formula	symmetry	system	functional	remark	result
amorphous Si52Mg33La15 oxide	-	-	ML-r²SCAN	a learned potential made the glass	formation energy -3.07 eV/atom
TiNiAu	I4mm	-	ML-r²SCAN	-	Drude plasma frequency 3.81 eV
monoclinic Al4 Ca1 O8 Pb1	P2_1, monoclinic	-	ML-r²SCAN	-	CBM effective mass 1.05 m_e
orthorhombic I1 O5 Rb3	Cmcm, orthorhombic	-	ML-r²SCAN	-	mh* 13.2 m_e
junction between ZnxCd1−xS (x = 0.5625) and In0.625Al0.125Ga0.25P on a (001) GaAs substrate	-	-	ML-HSE06 + SOC	this method failed a lab check	valence band lineup (Zn0.5625Cd0.4375S measured from In0.625Al0.125Ga0.25P) -0.95 eV
Ba2CdTeO6	P21212	-	ML-r²SCAN	-	E_f -2.15 eV/atom
CuTe–CdSe (000-1) interface	-	-	ML-r2SCAN with HSE06 band edges	this method failed a lab check	barrier height ΦBn 0.45 eV
orthorhombic O2 Th1	Pnnm, orthorhombic	(110) surface plane	ML-RPBE	-	E_ads(H) from RPBE 1.15 eV
triclinic CaCr4Tc(CO)20(C2HNF2)3(CN)F2	P1, triclinic	-	ML-r2SCAN+rVV10	-	shear modulus G 4.78 GPa
Sc5As4S	I4/mmm	(001) surface	ML-BEEF-vdW, on RPBE's structures	-	BEEF-vdW oxygen adsorption energy E_ads -0.01 eV
tetragonal Nb5 Sr3	I4/mcm, tetragonal	(211) surface plane	ML-r²SCAN	-	Ead of H using r²SCAN -0.97 eV
monoclinic Br2 O7 Si1	C2/c, monoclinic	(310) surface plane	ML-r2SCAN+U+rVV10	-	surface energy per unit area 0.23 J m⁻²
tetragonal B2 Be1 Ir5 Se2	P4/mbm, tetragonal	(110) surface plane	an ML model of the study of adsorption in HSE06 (starting from r2SCAN's structures)	-	HSE06 adsorption energy of OH 0.06 eV
amorphous Si78Al15Ta7 oxide	-	-	ML-r2SCAN+rVV10	a learned potential made the glass	formation energy -2.99 eV/atom
monoclinic Ga2 Ge1 Mg1 N4	Pc, monoclinic	-	ML-r2SCANh	without LO-TO splitting	highest phonon wavenumber at q = 0 (without LO–TO splitting) 754 cm^-1
Sr2CuGe3	Fmmm	-	ML-r²SCAN	-	bulk modulus 59 GPa
HfGe–BAs (110) interface	-	-	ML-r²SCAN	-	specific interfacial energy 0.83 J m⁻²
triclinic Mg3 Mo2 O9	P-1, triclinic	-	ML-r2SCAN and PBEsol+U	-	ε(0) 6.9
1L SnSe/ZrTe2 interface	-	-	ML-r2SCAN+rVV10	-	unrelaxed work of separation W_sep 0.34 J m⁻²
Sn0.72In0.17Hf0.11O1.92 glass	-	-	ML-r2SCAN+rVV10	a learned potential made the glass	formation energy -1.97 eV/atom
silicon tantalum oxynitride glass (Ta/(Si+Ta) = 0.22, N/(N+O) = 0.05)	-	-	ML-r²SCAN	a learned potential made the glass	formation energy -2.80 eV/atom
Al0.7La0.3O1.5 glass	-	-	ML-r²SCAN	a learned potential made the glass	estimated bandgap with tail states 4.12 eV
tetragonal ordered Ba0.5Ca0.5Se	P4/nmm, tetragonal	-	ML-HSE06	-	estimated band gap 2.64 eV
Ta0.58Si0.25Al0.17O2.21 glass	-	-	ML-HSE06	a learned potential made the glass	estimated bandgap with tail states 4.80 eV